Estimated by a model fitted to DFT

| compound | theory | remark | W_sep [J/m²] |
|---|---|---|---|
| trigonal La2O2Se (0001)/orthorhombic Sr2Si (100) interface | surrogate r2SCAN+rVV10 | - | 0.6 |
| trigonal TiSe2 (0001)/hexagonal Hf (10-10) interface | surrogate r2SCAN+rVV10 | - | 2.3 |
| sulvanite-type Cu3VSe4 (100)/rhombohedral LaAlO3 (01-12) interface | surrogate r2SCAN+rVV10 | - | 1 |
| P-421c Pd4Se(100) on C2/m CuAl(001) | surrogate r2SCAN+rVV10 | - | 4.2 |
| cubic BaSnO3 (110)/monoclinic TiS3 (001) interface | surrogate r2SCAN+rVV10 | - | 0.4 |
| Ru (0001) on α-cristobalite-structured SiO2 (111) | surrogate r2SCAN+rVV10 | this method failed a lab check: a work of adhesion's change between two substrates | 1 |
| cubic TaIr3 (110)/β-YSF (10-10) interface | surrogate r2SCAN+rVV10 | this method failed a lab check: work of separation | 1.8 |
| Fm-3m PbF2(110) on R-3c Al2O3(0001) | surrogate r2SCAN+rVV10 | - | 1.7 |
| antiperovskite K3OI (110)/monoclinic InTaO4 (110) interface | surrogate r2SCAN+rVV10 | - | 0.8 |
| ε-ZnO2H2 (001)/cubic HfO2 (110) interface | surrogate r2SCAN+rVV10 | - | 1.7 |
| orthorhombic RuB2 (100)/hexagonal NbAu2 (10-10) interface | surrogate r2SCAN+rVV10 | - | 5.2 |
| cubic KBr (100)/orthorhombic P (010) interface | surrogate r2SCAN+rVV10 | - | 0.3 |